README: all listed values are machine-learned estimates of what the stated method would give and should not be cited as calculations or measurements. Some random noise has been added.

The ML-predicted r2SCAN+rVV10 number for the work of separation (relaxed separated slabs minus the joined interface, per unit area, with the impurity on its preferred side) of the Au(111)/baddeleyite-type HfO2(-111) interface with S at a dose of 2.3e14 cm^-2 (remark: this method failed a lab check: a work of adhesion's change between two substrates) is about 0.65 J/m².
Estimated relaxed interfacial work of separation for Cu(111) in contact with Hf-ended HfB2(0001) (aluminium diboride structure) across an interface containing N impurities at 2.6e14 cm⁻² (remark: not checked against measurements) (ML-predicted r2SCAN): 3.2 J/m².
For the relaxed separation work of Ru(0001)/MoO3(100) (molybdite structure) with 10.4 atoms of H per square nanometre between film and substrate (remark: not checked against measurements), ML-predicted r2SCAN yields 0.5 J/m2.
If you need the relaxed separation energy per unit area for an interface holding 11.8 atoms/nm² of Cl between Nb(110) and Ti-ended Ti5Si3(0001) (Mn5Si3 structure) (remark: this method has passed no lab check, and failed one on pairs that react), ML-predicted r2SCAN+rVV10 gives about 1.9 J/m2.
For Re(0001) deposited over 9.2e14 atoms/cm² of S on MgO(110) (rock salt structure) (remark: this method failed a lab check: a work of adhesion's change between two substrates), the relaxed separation energy per unit area at the ML-predicted r2SCAN+rVV10 level of theory is 0.8 J/m2.
Evaluating the work of separation (relaxed separated slabs minus the joined interface, per unit area, with the impurity on its preferred side) for the Ta(110)-on-rock salt-type HfC(001) interface carrying 5.6 atoms of F per square nanometre (remark: this method has passed no lab check, and failed one on pairs that react) with ML-predicted r2SCAN+rVV10 gives about 1.3 J/m².
ML-predicted r2SCAN work of adhesion (energy per area to part the interface into relaxed surfaces, leaving the impurity where the energy is lower) for CuAu(101) deposited over 8.6e14 Cl atoms per square centimetre on rock salt-type TaN(110) (remark: not checked against measurements): 0.6 J/m2.
Note that the ML-predicted r2SCAN relaxed separation work for Zn(0001)/B-ended W2B(001) (CuAl2 structure) with O impurities at 3.2e14 cm⁻² between film and substrate (remark: not checked against measurements) is about 1.0 J/m2.
Within the ML-predicted r2SCAN approximation, the film-substrate work of separation (including relaxation, with the impurity remaining on the surface where it is more stable) for the In(101)-on-Sr-ended SrVO3(001) (cubic perovskite structure) interface carrying 9.6 atoms of B per square nanometre (remark: not checked against measurements) takes the value 0.76 J/m².
Here the film-substrate work of separation (including relaxation, with the impurity remaining on the surface where it is more stable) for Bi(0001) in contact with rock salt-type VC(001) across an interface containing C at a coverage of 2/3 ML (remark: this method has passed no lab check, and failed one on pairs that react) is given by ML-predicted r2SCAN+rVV10 as about 0.6 J/m².
The ML-predicted r2SCAN functional places the relaxed separation work (lower of the values for leaving the impurity on the film or on the substrate) for TiAl(101) on HfO2(210) (polar orthorhombic hafnia structure) with 2.6 H atoms per square nanometre where the two meet (remark: not checked against measurements) at about 1.5 J/m2.
The table lists the ML-predicted r2SCAN interfacial work of separation (both surfaces relaxed, impurity retained by the one that binds it more strongly) for Sb(0001)/ruthenium diboride-type RuB2(110) with a sheet density of 3.8e14 Mg atoms per cm² between film and substrate (remark: not checked against measurements) as 0.73 J/m2.
The ML-predicted r2SCAN+rVV10 result for the relaxed work of separation (impurity left on the energetically preferred surface) of NiAl(110) bonded to WSi2(001) (molybdenum disilicide structure) with a sheet density of 8.5e14 Al atoms per cm² in between (remark: this method has passed no lab check, and failed one on pairs that react) is 3.2 J/m².
The predicted work of adhesion (energy per area to part the interface into relaxed surfaces, leaving the impurity where the energy is lower) for Ni(111) in contact with cubic perovskite-type KTaO3(110) across an interface containing 11.2 atoms/nm² of Cl (remark: this method failed a lab check: a work of adhesion's change between two substrates), using ML-predicted r2SCAN+rVV10, is 0.6 J/m2.
For the work of adhesion (energy per area to part the interface into relaxed surfaces, leaving the impurity where the energy is lower) of an interface holding Ti at 1.38 monolayer coverage between Ga(010) and WSi2(101) (molybdenum disilicide structure) (remark: this method has passed no lab check, and failed one on pairs that react), ML-predicted r2SCAN+rVV10 yields about 4.0 J/m².
Property: relaxed separation work (lower of the values for leaving the impurity on the film or on the substrate); system: In(101) bonded to tetragonal zirconia-type ZrO2(101) with 0.75 ML of H in between (remark: not checked against measurements); ML-predicted r2SCAN value: about 0.1 J/m2.
The ML-predicted r2SCAN result for the relaxed separation work of the Cu3Au(111)/rock salt-type SrO(001) boundary decorated with Mg at a dose of 1.1e15 cm^-2 (remark: not checked against measurements) is 1.0 J/m².
The table lists the ML-predicted r2SCAN+rVV10 work of adhesion (energy per area to part the interface into relaxed surfaces, leaving the impurity where the energy is lower) for a layer of Ag(001) on a substrate of CuAl2-type Ta2B(101) with 4.6e14 Ti atoms per square centimetre sandwiched between them (remark: this method has passed no lab check, and failed one on pairs that react) as 2.7 J/m².
